Estimates, from a fitted model

Columns: ML-estimated static dielectric constant; ML-estimated band gap [electronvolts]; ML-estimated heat conductivity [W/mK]
Ca2MgGe2O7, 13 5.49 2.35
aluminum cadmium tin oxide (Al2Cd3Sn3O12), 12 3.50 3.97
CdGe0.5Si0.5As2, 15 1.07 3.44
Cs3In5P6S24, 9 3.03 0.99
GeSbF, 18 1.31 6.1
TiCePO6, 17 2.81 2.94
lanthanum iron selenide (La2FeSe4) (Fd-3m), 21 0.77 1.16
zinc nickel oxide (Zn0.75Ni0.25O), 14 3.44 8.0